Q: What does ML-r²SCAN+rVV10 with HSE06 band edges give for TiAlN2(001) [P4/mmm] [rock salt (100)] deposited on TeO3(12-32) [R-3c] (remark: this method failed a lab check)?
A: The n-type SBH is -0.2 eV.